1. SrPdSb3 [I4mm]: ML-r2SCAN meta-GGA single-crystal elastic constant C44 13 GPa
2. cubic ScAl3(100) grown on pyroxene-type BiGaO3(100), lattice match 2: ML-r2SCAN+rVV10 shortest distance across the interface 1.9 angstrom
3. TaCrIr [P63/mmc]: ML-r2SCAN meta-GGA interband part of Im ε(ω) at a photon energy of 0.75 eV 41
4. RaLu2MgIClO12 [P312]: ML-r2SCAN shifted to the HSE06 gap refractive index n in the crystallographic c direction at λ = 589 nm 1.8